Machine-learning estimates, not calculations

crystal & method & remark & work of separation W$_{sep}$ [J m-2] \\
\hline
BaCu$_2$O$_2$(101) covered by CuAu(001) & ML-r²SCAN+rVV10 & this method failed a lab check: work of separation & 1.38 \\
cesium hexafluorogermanate (111) covered by chromium tribromide (0001) & ML-r²SCAN+rVV10 & - & 0.19 \\
Pm-3n W(100) on Cmcm Ca3VN3(100) & ML-r²SCAN+rVV10 & this method failed a lab check: work of separation & 2.26 \\
HfRu(111) covered by ScRh$_3$(110) & ML-r²SCAN+rVV10 & - & 5.03 \\
strontium pyroborate (001) covered by Nb$_2$AlC(0001) & ML-r²SCAN+rVV10 & this method failed a lab check: work of separation & 1.34 \\
beryllium(0001)/dinickel boride (112) (CuAl2 structure) stack & ML-r²SCAN+rVV10 & this method has passed no lab check, and failed one on pairs that react & 3.92 \\
LaGa$_2$(0001) covered by tantalum(110) & ML-r²SCAN+rVV10 & - & 3.61 \\
magnesium telluride (10-10) covered by molybdenum disilicide (001) & ML-r²SCAN+rVV10 & this method failed a lab check: work of separation & 0.79 \\
Ba$_2$ZrS$_4$(001) covered by silica(100) [P4$_1$2$_1$2] & ML-r²SCAN+rVV10 & - & 1.93 \\
titanium disilicide (021) [Cmcm] covered by Pd$_{20}$Te$_7$(11-20) & ML-r²SCAN+rVV10 & - & 2.9 \\
Ti$_2$GaC(0001) covered by lanthanum monosulfide (100) & ML-r²SCAN+rVV10 & - & 2.05 \\
TiGa$_3$(001) covered by ditantalum nitride (0001) & ML-r²SCAN+rVV10 & - & 4.65 \\
Pm-3m MgAu(111) on Fm-3m HfC(100) & ML-r²SCAN+rVV10 & - & 1.78 \\
lanthanum tristannide (100) covered by Mo$_3$Al$_2$C(100) & ML-r²SCAN+rVV10 & - & 2.74 \\
Nb$_5$Te$_4$(100) covered by bismuth ruthenate (110) & ML-r²SCAN+rVV10 & - & 1.41 \\
manganese arsenide (10-11) covered by aluminum(110) & ML-r²SCAN+rVV10 & - & 1.89 \\